Output of a DFT surrogate (not simulated directly):

Compound, Space group, System, Theory, Remark, Result
SrZr2BeCd2O8, Pbcm, (100) surface, ML-r2SCAN, -, ionization potential 5.9 eV
Cu3Au(111) on TiO2(101) (anatase structure), -, -, ML-r2SCAN+rVV10 with HSE06 band edges, -, φ_Bn 0.2 eV
Cd2Zr3O8, C2/m, -, ML-r2SCAN+U and HSE06, -, clamped-ion dielectric permittivity ε(∞) 3.9
TiBiLaO5 (001) surface, P21/m, -, ML-r2SCAN, -, ionization potential 5.8 eV
scandium trialuminide (111) on top of corundum-type indium oxide (0001), -, -, ML-r2SCAN+rVV10, this method failed a lab check, work of separation 1.7 J m-2
IrSbTe4, Pm, -, ML-r2SCAN+rVV10, -, bulk elastic modulus 41 GPa
Cu2NdP2 (103) surface, I4/mmm, -, ML-RPBE, -, adsorption energy of CO calculated with the RPBE functional -0.5 eV
ZnP2, C2/c, (11-1) surface, ML-r2SCAN, -, surface energy σ 0.7 J m-2